Properties predicted by machine learning for materials that may not exist (not calculations)

When the tetragonal Hf3Ge (110)/tetragonal ZnF2 (100) interface is calculated with ML-r2SCAN+rVV10 (remark: this method failed a lab check), the work of interfacial separation is 3.25 J/m².